The following values are all machine-learning estimates of the named functional's results, rather than calculations or measurements. Some random noise has been added.

For the relaxed separation energy per unit area of Cr(110) bonded to Ti-terminated Ti5Si3(0001) with H impurities at 2.8e14 cm⁻² in between (remark: not checked against measurements), ML-estimated DFT-r2SCAN yields about 3.31 J/m².
The short answer is that the ML-estimated DFT-r2SCAN work of separation after relaxation for Nb(110) deposited over a sheet density of 1.2e15 Cl atoms per cm² on N-terminated Ta2N(-12-11) (remark: not checked against measurements) is about 1.03 J/m².
Checked the ML-estimated DFT-r2SCAN relaxed work of separation (cost per unit area of detaching the film, with the impurity on the more favourable face) for a layer of Au(001) on a substrate of Ta2B(101) with 13.0 F atoms per square nanometre sandwiched between them (remark: not checked against measurements) and got 0.1 J/m².
With the ML-estimated r²SCAN+rVV10 functional, the work of separation (relaxed, with the impurity staying on whichever surface gives the lower energy) for Pd-terminated PdCoO2(0001) coated with Au(111), with B at 0.86 monolayer coverage at the boundary (remark: this method has passed no lab check, and failed one on pairs that react) works out to 2.4 J/m².
For the work of separation of baddeleyite-structured HfO2(-111) covered first with an amount of Zr equivalent to 0.50 ML and then with Rh(001) (remark: this method failed a lab check: a work of adhesion's change between two substrates), ML-estimated r²SCAN+rVV10 yields about 1.96 J/m².
For the W(110)/α-cristobalite-structured SiO2(111) junction incorporating 7.6 C atoms per square nanometre (remark: this method failed a lab check: a work of adhesion's change between two substrates), ML-estimated r²SCAN+rVV10 gives the relaxed work of adhesion as 1.1 J/m².
With exchange and correlation described by ML-estimated r²SCAN+rVV10, the work of separation after relaxation for an interface holding C at 8.0 atoms per nm² between Ag(111) and NiSi2(111) (remark: this method has passed no lab check, and failed one on pairs that react) is 1.1 J/m².
For a system consisting of Hf-terminated SrHfO3(101) coated with Mo(110), with 1.4e15 atoms/cm² of B at the boundary (remark: this method failed a lab check: a work of adhesion's change between two substrates), the ML-estimated r²SCAN+rVV10 separation energy per unit area (after relaxation, impurity kept on the side that minimizes the energy) is 1.96 J/m².
